Machine-learning estimates, not calculations

Q: What does surrogate HSE06 give for a nearest-neighbor pair of interstitial gallium and fluorine substituting for nitrogen in wurtzite GaN?
A: The binding energy of the +3 complex is 0.29 eV.

Q: What does estimated HSE06 give for the Nb_Hf-Ta_Hf complex in monoclinic HfO2 (P21/c)?
A: The reaction energy gain for Nb_Hf(-1) + Ta_Hf(0) → Nb_Hf–Ta_Hf(-1) is 0.14 eV.

Q: What does estimated HSE06 give for the first-neighbour pair formed by Nb occupying one Ga site and a single Fe atom replacing Ga in β-Ga2O3?
A: The binding energy (positive if they attract) (Fe_Ga(0) + Nb_Ga(+1) → Fe_Ga–Nb_Ga(+1)) is 0.25 eV.

Task: estimate the surrogate HSE06 result for Ca in place of one B atom paired with a Na_B substitution in h-BN (remark: shallow levels aren't counted).
Answer: ε(0/-1) − E_V 2.22 eV

Q: What does ML-HSE06 give for one Ta atom in place of a host Ge atom paired with Li on the Ge sublattice at nearest-neighbour distance in alpha-quartz GeO2 (P3121) (remark: shallow levels aren't counted)?
A: The transition level for 0/-1 relative to the VBM is 2.68 eV.

Task: estimate the ML-r2SCAN result for interstitial W, q = +6 in SiC (3C).
Answer: activation energy for migration 3.68 eV

Q: What does ML-HSE06 give for a nearest-neighbor pair of a Se_O substitution and an Ag atom occupying a Si site in alpha-quartz SiO2 (P3221)?
A: The complex binding energy for total charge -3 is 1.05 eV.

Q: What does estimated r2SCAN give for I in interstitial configuration [+1] in Al2O3 (θ-phase)?
A: The energy barrier for diffusion (excluding formation) is 0.36 eV.

Task: estimate the ML-HSE06 result for In in place of one Si atom paired with a H_i interstitial in ZrSiO4 (I41/amd) (remark: shallow levels aren't counted).
Answer: +1/0 charge-state transition energy above the VBM 0.35 eV

Task: estimate the ML-HSE06 result for the Hf_Al-La_Al pair in wurtzite AlN (remark: shallow levels aren't counted).
Answer: thermodynamic charge transition level (+2/+1) from the valence band 0.14 eV

Q: What does ML-estimated HSE06 give for interstitial Cu next to interstitial Ni in rock-salt MgO?
A: The binding energy at E_F = the valence band's top is -2.11 eV.

Q: What does ML-predicted HSE06 give for a vanadium interstitial defect neighboring substitutional Si on the In site in cubic In2O3 (remark: shallow levels aren't counted)?
A: The charge-state transition level (+4/+3) referenced to the VBM is 1.74 eV.

Q: What does ML-predicted r2SCAN give for the 0 state of Si on the As site paired with a As vacancy in zinc-blende AlAs?
A: The migration enthalpy is 2.58 eV.

Q: What does ML-estimated r2SCAN give for the interstitial W atom carrying total charge +2 in InGaZnO4 (P2/m) (ordered crystalline)?
A: The long-range migration barrier is 1.15 eV.

Q: What does ML-estimated HSE06 give for one P atom in place of a host Zr atom and the Re-on-Hf substitution on neighbouring sites in HfZrO4 (Pc) (an ordered alloy) (remark: shallow levels aren't counted)?
A: The (-1/-2) level measured from the valence band maximum is 4.62 eV.

Q: What does estimated r2SCAN give for Zn substituting N and migrating via a N vacancy in rock-salt TiN?
A: The rate-limiting migration barrier is 3.56 eV.

Q: What does estimated HSE06 give for the 1NN complex of the Ga-on-As substitution with the F interstitial in zinc-blende GaAs (F-43m)?
A: The binding energy in the neutral charge state is 1.08 eV.

Task: estimate the ML-predicted HSE06 result for a vacancy of O next to a vacancy of O in monoclinic ZrO2.
Answer: energy lowering upon pairing, v_O(+1) + v_O(+1) → v_O–v_O(+2) -0.07 eV

Task: estimate the ML-predicted HSE06 result for Co on interstitial sites in the 0 charge state in Ge (Fd-3m) (diamond-cubic).
Answer: migration barrier 0.14 eV

Q: What does ML-predicted HSE06 give for the Cu_i defect next to the Fe_i defect in silicon?
A: The binding energy when E_F lies at mid-gap is 0.15 eV.

Q: What does ML-estimated HSE06 give for a nearest-neighbor pair of S replacing an O atom and a S_O substitution in orthorhombic Si2N2O?
A: The binding energy with the Fermi level at mid-gap is 0.09 eV.

Task: estimate the estimated DFT (r2SCAN) result for interstitial vanadium diffusion in ZnTe (2+ charge state).
Answer: migration barrier 1.25 eV

Q: What does ML-HSE06 give for the -2 state of Hf(Ca) diffusing via V(Ca) in CaF2 (Fm-3m) (fluorite-type)?
A: The migration barrier is 2.23 eV.

Q: What does estimated HSE06 give for a single Li interstitial and one Sr atom in place of a host La atom on neighbouring sites in hexagonal La2O3?
A: The Fermi-level-dependent binding energy at mid-gap is 0.26 eV.

Task: estimate the ML-estimated HSE06 result for the P_C substitutional defect with I at a site normally held by C as its nearest neighbour in C (Fd-3m).
Answer: pair binding energy (I_C(-1) + P_C(0) + e⁻ → I_C–P_C(-2)) 1.83 eV

Task: estimate the ML-predicted HSE06 result for the N_O-P_Sn complex in tetragonal SnO (remark: shallow levels aren't counted).
Answer: transition level above valence band (+2/0) 0.09 eV